ML estimates for real and hypothetical materials (not first-principles results):

Compound, Theory, Valence offset (film less substrate) [eV]
tetragonal AgAuF4(112) on an orthorhombic Pb2OClF(001) substrate, ML-r2SCAN+rVV10 with HSE06 band edges, -0.61
spinel ZnCr2O4(110) on an orthorhombic YF3(010) substrate, ML-r2SCAN+rVV10 with HSE06 band edges, 3.91
orthorhombic Sr2Si(001) on a tetragonal LaOBr(001) substrate, ML-r2SCAN+rVV10 with HSE06 band edges, 4.43
P63mc BeO(10-10) on P42/nmc ZrO2(001), ML-r2SCAN+rVV10 with HSE06 band edges, 0.50
wurtzite-stannite Cu2CdSiS4(010) on a monoclinic ScTaO4(010) substrate, ML-r2SCAN+rVV10 with HSE06 band edges, 2.52
NaCl-type LiI(100) on a 4H-CdBr2(0001) [4H polytype] substrate, ML-r2SCAN+rVV10 with HSE06 band edges, 1.79
I41/amd YVO4(110) on P21/c TaON(100), ML-r2SCAN+rVV10 with HSE06 band edges, -1.63
cubic FeSi(110) on a rhombohedral Ge4As2Te7(0001) substrate, ML-r2SCAN+rVV10 with HSE06 band edges, -0.64